AgCdI3 in Cmc2_1, no. 36 was studied in ML-r2SCAN+rVV10 (remark: without LO-TO splitting), where its ω_max(Γ) equals 149 cm⁻¹.
Within ML-DFT (r2SCAN), Na2Mo2O7 in Ima2, no. 46 (remark: without LO-TO splitting) is found to have an ω_max(Γ) of 954 cm⁻¹.